Properties predicted by machine learning (not simulated directly).

formula, space group, method, resistivity at 300 K [μΩ cm]
IrLa2, P4_2/mnm, ML-PBEsol+SOC, 83
UPd5Al2, I4/mmm, ML-DFT (PBEsol), 20.9
FeSmCu2N2, P-3m1, ML-r2SCAN meta-GGA, 45.8
SiSn3Sb4, Cmmm, ML-r2SCAN meta-GGA, 14.4
SrPd2Ga, P6_3/mmc, ML-r2SCAN meta-GGA, 11.8
Fe18C5, P312, ML-r2SCAN meta-GGA, 81
Ba3MnN3, P6_3/m, ML-DFT (PBEsol), 182
TmCu2Ga2, I4/mmm, ML-r2SCAN meta-GGA, 13.4